Machine-learning estimates, not calculations

sapphire (Al2O3), complex of Re substituting for Al and Si on the Al site by ML-HSE06 => binding energy (positive if they attract) (Re_Al(-2) + Si_Al(-1) → Re_Al–Si_Al(-3)) 0.94 eV